Estimated by a model fitted to DFT

- beta-Ga2O3 (space group C2/m), Cu on Ga's site next to interstitial Mn: ML-estimated HSE06 complex binding energy (> 0 is attractive) for Cu<sub>Ga</sub>[-] + Mn<sub>i</sub>[2+] -> (Cu<sub>Ga</sub>–Mn<sub>i</sub>)[+] 2.25 eV
- baddeleyite-type HfO<sub>2</sub>, complex formed by the Na interstitial and a Se dopant on an O site: estimated HSE06 complex binding energy (> 0 is attractive) for Se<sub>O</sub>[0] + Na<sub>i</sub>[+] -> (Se<sub>O</sub>–Na<sub>i</sub>)[+] 0.16 eV